Calculated results with some random noise added

According to approximate r2SCAN, Ga_int in charge state +1 in WSe2 (P63/mmc) (bulk 2H) (remark: r2SCAN's barrier changed by -0.13 eV from the smaller supercell to the larger, so it may not be converged in the cell's size) has a diffusion barrier (within the (0 0 1) plane) of 1.11 eV.
At the approximate r2SCAN level, indium migration by the vacancy mechanism in Si (Fd-3m) (diamond-cubic, on Si's site, paired with a vacancy of Si, charge 0, unpaired electrons: 1) shows a long-range migration barrier (in all three dimensions) of 2.2 eV.
At the approximate r2SCAN level, substitutional Sn on the Ga sublattice diffusing with a Ga vacancy, q = -2 in β-Ga2O3 (remark: r2SCAN's barrier changed by -0.33 eV from the smaller supercell to the larger, so it may not be converged in the cell's size) shows a migration barrier (along [0 1 0]) of 2.77 eV.
According to approximate r2SCAN, Pd_i [0] in BAs (zinc-blende) has a migration energy (in all three dimensions) of 1.28 eV.
According to approximate r2SCAN, the Ag interstitial [+2] in rhombohedral LaAlO3 (unpaired electrons: 1) has a migration barrier (in all three dimensions) of 1.88 eV.
At the approximate r2SCAN level, O interstitial in TiN (Fm-3m) (rock-salt) shows an activation energy for migration (in all three dimensions) of 1.43 eV.
At the approximate r2SCAN level, Si(Cd) diffusing via V(Cd), q = 0 in CdTe (F-43m) (zinc-blende) shows a kinetic barrier to long-range diffusion (in all three dimensions) of 1.66 eV.
According to approximate r2SCAN, B migration by the interstitial mechanism in ZnTe (F-43m) (zinc-blende, charge +1) has a rate-limiting migration barrier (in all three dimensions) of 0.1 eV.
According to approximate DFT-HSE06, vanadium migration by the interstitial mechanism in Y2O3 (Ia-3) (bixbyite, charge +2, unpaired electrons: 3) has an Em (3D) of 2.04 eV.
At the approximate HSE06 level, the +4 state of Ge in interstitial configuration in HfZrO4 (Pc) (ordered ferroelectric) shows a migration barrier (along [1 0 0]) of 2.67 eV.
At the approximate r2SCAN level, diffusing N interstitials with charge -1 in tetragonal SrTiO3 shows a migration enthalpy (in all three dimensions) of 1.03 eV.
At the approximate r2SCAN level, Cl atom at an interstitial site carrying total charge -1 in BN (hexagonal) shows a migration barrier (within the (0 0 1) plane) of 0.57 eV.
At the approximate HSE06 level, phosphorus migration by the interstitial mechanism in Si2N2O (Cmc21) (orthorhombic, charge +1) shows a migration barrier (along [0 0 1]) of 0.53 eV.
According to approximate HSE06, B atom at an interstitial site carrying total charge -1 in wurtzite AlN (unpaired electrons: 2) (remark: If the spin changes on the way, to 0 unpaired electrons, the barrier in r2SCAN could be as low as 0.70 eV; In HSE06 the form with 0 unpaired electrons is 0.08 eV lower, and its own barrier is 0.64 eV) has a migration barrier (within the (0 0 1) plane) of 1.87 eV.
According to approximate r2SCAN, Sb interstitial carrying total charge +3 in CaF2 (fluorite-type) (remark: 4 of the search's elastic bands or relaxations gave no result, which could hide a lower path; r2SCAN's barrier changed by -0.60 eV from the smaller supercell to the larger, so it may not be converged in the cell's size) has a rate-limiting migration barrier (in all three dimensions) of 1.48 eV.
At the approximate r2SCAN level, the interstitial O atom with charge -2 in orthorhombic YF3 shows a migration barrier (within the (1 0 0) plane) of 0.86 eV.
According to approximate r2SCAN, S(i) with charge +2 in Al2O3 (R-3c) (corundum) has a long-range migration barrier (in all three dimensions) of 2.56 eV.
According to approximate HSE06, S on O moving with a neighbouring V_O [+2] in polar orthorhombic HfO2 has a rate-limiting migration barrier (along [0 0 1]) of 1.46 eV.
At the approximate r2SCAN level, He in interstitial configuration in Pt (Fm-3m) (fcc) shows a kinetic barrier to long-range diffusion (in all three dimensions) of 0.24 eV.
According to approximate r2SCAN, silver hopping via vacancies in Rh (Fm-3m) (fcc, on Rh's site, paired with a vacancy of Rh) has a long-range migration barrier (in all three dimensions) of 2.01 eV.
According to approximate r2SCAN, the interstitial Ru atom in the 0 charge state in bulk 2H-MoS2 (remark: At the highest saddle the closed shell isn't the lowest electronic state; If the spin changes on the way, to 2 unpaired electrons, the barrier in r2SCAN could be as low as 0.87 eV; If the spin changes on the way, to 2 unpaired electrons, the barrier in HSE06 could be as low as 0.78 eV) has an activation energy for migration (within the (0 0 1) plane) of 1.46 eV.
According to approximate r2SCAN, mobile interstitial Ti [+1] in AlAs (F-43m) (zinc-blende, unpaired electrons: 3) has a hopping barrier for long-range diffusion (in all three dimensions) of 2.33 eV.
At the approximate r2SCAN level, Nb substituting Ta and migrating via a Ta vacancy in rock-salt TaC shows a migration barrier (in all three dimensions) of 5.28 eV.
According to approximate HSE06, interstitial F atoms in the -1 charge state in GaN (wurtzite) has a migration barrier (along [0 0 1]) of 1.84 eV.
According to approximate r2SCAN, vacancy-mediated silicon diffusion in GaAs (F-43m) (zinc-blende, on Ga's site, paired with a vacancy of Ga, charge -2) has a migration barrier (in all three dimensions) of 2.33 eV.
According to approximate r2SCAN, substitutional N on the Ge sublattice diffusing with a Ge vacancy carrying total charge -2 in germanium (unpaired electrons: 1) (remark: The search reached its limit of time before it had tried every likely hop, so a lower path is likelier than usual; r2SCAN's barrier changed by +0.30 eV from the smaller supercell to the larger, so it may not be converged in the cell's size; At the lowest form or the saddle a carrier is only weakly bound, and spreads over much of the supercell) has a migration barrier (in all three dimensions) of 1.77 eV.
According to approximate HSE06, Ca_i with charge +2 in SiO2 (P3221) (α-quartz) has a migration enthalpy (along [0 0 1]) of 0.89 eV.
According to approximate r2SCAN, the +1 state of the interstitial H atom in SiC (P63mc) (4H) has a migration enthalpy (within the (0 0 1) plane) of 0.89 eV.
At the approximate HSE06 level, Ru in interstitial configuration in the +1 charge state in Y3Al5O12 (garnet, unpaired electrons: 1) shows a kinetic barrier to long-range diffusion (along [1 1 1]) of 1.13 eV.
At the approximate HSE06 level, K migration by the interstitial mechanism in GaSb (F-43m) (zinc-blende, charge +1) shows a migration barrier (in all three dimensions) of 1.72 eV.
According to approximate r2SCAN, Na on interstitial sites, q = +1 in In2O3 (Ia-3) (bixbyite) has a long-range migration barrier (in all three dimensions) of 1.35 eV.
At the approximate r2SCAN level, interstitial Ti atoms with charge +4 in zircon, ZrSiO4 (remark: In r2SCAN a form with the displaced host atom further from the guest, or the host further rearranged, lies up to 0.6 eV below the lowest compact form) shows a kinetic barrier to long-range diffusion (along [0 0 1]) of 0.43 eV.